Estimated by a model fitted to DFT

P-3m1 Ti2O(0001) on Im-3m Li(100) / surrogate r2SCAN+rVV10 / work of separation W_sep: 2.81 J/m²
Ag(110) on top of AlF3(01-12) / surrogate r2SCAN+rVV10 (remark: this method failed a lab check: work of separation) / work of separation W_sep: 0.35 J/m²
ZrMo2(111) on top of NbGa3(001) / surrogate r2SCAN+rVV10 / work of separation W_sep: 4.43 J/m²
rhombohedral LaAlO3(10-14) on top of PbS(100) / surrogate r2SCAN+rVV10 / work of separation W_sep: 0.76 J/m²
AgYTe2(001) on top of TbN(100) / surrogate r2SCAN+rVV10 / work of separation W_sep: 0.68 J/m²
Im-3m Fe(110) on Cmcm La3TaO7(110) / surrogate r2SCAN+rVV10 (remark: this method failed a lab check: work of separation) / work of separation W_sep: 1.17 J/m²
Pm-3m Ti3InN(100) on Fd-3m Ge(111) / surrogate r2SCAN+rVV10 (remark: this method failed a lab check: work of separation) / work of separation W_sep: 2.32 J/m²
Ti6Ge5(110) on top of PbBr2(001) / surrogate r2SCAN+rVV10 (remark: this method failed a lab check: work of separation) / work of separation W_sep: 1.17 J/m²